Estimates for ideal, clean interfaces

Calculations on the Nb₅Te₄(110)/Li(100) interface with surrogate r2SCAN+rVV10 yield a work of interfacial separation of 1.09 J/m².

Calculations on Nb₂C(011̄1) (anti-CdI2 structure) covered by Zr(0001) with surrogate r2SCAN+rVV10 (remark: this method has passed no lab check, and failed one on pairs that react) yield a work of separation (WoS) of 4.02 J/m².

Calculations on the Ba₃P₁₄(010)/SnO₂(100) interface with surrogate r2SCAN+rVV10 yield a work of interfacial separation of 0.88 J/m².

With surrogate r2SCAN+rVV10, we obtain for I41/amd Sn(100) on R-3c Ga2O3(10-11) (remark: this method failed a lab check: work of separation) a work of interfacial separation of 0.86 J/m².

With surrogate r2SCAN+rVV10, we obtain for the LaRu₂(110)/BiOF(001) interface (remark: this method failed a lab check: work of separation) a work of interfacial separation of 1.4 J/m².

Calculations on the VIr₃(100)/RuP₂(101) interface with surrogate r2SCAN+rVV10 (remark: this method failed a lab check: work of separation) yield a work of interfacial separation of 4.6 J/m².

Calculations on the ZnCr₂O₄(100)/AlInP₂(100) [zincblende (110)] interface with surrogate r2SCAN+rVV10 yield a work of interfacial separation of 2.09 J/m².

With surrogate r2SCAN+rVV10, we obtain for the AgGaTe₂(101)/BaF₂(111) interface a work of interfacial separation of 0.35 J/m².

With surrogate r2SCAN+rVV10, we obtain for the Fe(110)/SrIn₂O₄(001) interface (remark: this method failed a lab check: work of separation) a work of interfacial separation of 1.81 J/m².

Calculations on the La₂Pd₂O₅(100)/BaPdS₂(010) interface with surrogate r2SCAN+rVV10 yield a work of interfacial separation of 1.2 J/m².

Calculations on the Ta(100)/MgSiN₂(100) interface with surrogate r2SCAN+rVV10 (remark: this method failed a lab check: work of separation) yield a work of interfacial separation of 2.71 J/m².

With surrogate r2SCAN+rVV10, we obtain for Pm-3m ZrRu(100) on P63/mcm Sc5Si3(10-10) a work of interfacial separation of 4.66 J/m².

Calculations on the CuMnAs(100)/Si(100) interface with surrogate r2SCAN+rVV10 (remark: this method failed a lab check: work of separation) yield a work of interfacial separation of 2.13 J/m².

With surrogate r2SCAN+rVV10, we obtain for the YGe(111)/Ta₂Se(001) interface a work of interfacial separation of 0.73 J/m².

With surrogate r2SCAN+rVV10, we obtain for the Pd₇Se₂(001)/PdGa(100) interface a work of interfacial separation of 2.6 J/m².

Calculations on the CoAl₂O₄(100)/KTaO₃(110) interface with surrogate r2SCAN+rVV10 yield a work of interfacial separation of 2.42 J/m².

With surrogate r2SCAN+rVV10, we obtain for the Sr(101̄0)/Ru(0001) interface a work of interfacial separation of 2.44 J/m².

With surrogate r2SCAN+rVV10, we obtain for the Ti₂C(100)/Os(101̄0) interface a work of interfacial separation of 4.73 J/m².

Calculations on the MnAs(101̄0)/VRh₃(100) interface with surrogate r2SCAN+rVV10 yield a work of interfacial separation of 3.31 J/m².

With surrogate r2SCAN+rVV10, we obtain for the LaGa₂(0001)/ZrIr₃(111) interface a work of interfacial separation of 3.68 J/m².

Calculations on I4/mmm Pt2Si(112) on P-43m Cu3TaSe4(100) with surrogate r2SCAN+rVV10 (remark: this method failed a lab check: work of separation) yield a work of interfacial separation of 0.95 J/m².

With surrogate r2SCAN+rVV10, we obtain for the Ni₃Se₂(011̄2)/Bi₂O₂Se(103) interface (remark: this method failed a lab check: work of separation) a work of interfacial separation of 0.5 J/m².

With surrogate r2SCAN+rVV10, we obtain for the Ti₃InN(110)/MnSb(101̄0) interface a work of interfacial separation of 3.11 J/m².

Calculations on the CoSn₂(110)/V₃S(110) interface with surrogate r2SCAN+rVV10 yield a work of interfacial separation of 2.27 J/m².